Approximate values from a learned model for known or invented materials (not calculations)

We ran ML-r2SCAN+rVV10 on rhombohedral Ag₃TaSe₃S (#160) and found that its mean electron mass is 1.05 electron masses. When tetragonal Mg₃Ti₃CrO₁₂ (#107) is calculated with ML-r2SCAN+rVV10, the mean lattice thermal conductivity with one isotope of each element at 300 K by the Boltzmann equation in r2SCAN is 3.3 W/(m K). When orthorhombic Pr₂Ir₃Ga₅ (#72) is calculated with ML-r²SCAN, the resistivity at 300 K is 86 μΩ cm. When V on Cu's site in CuC2N3 (Cmcm) is calculated with ML-r2SCAN+rVV10 with HSE06 band edges (remark: further charges may be stable), the transition level above valence band (0/-1) is 3.01 eV.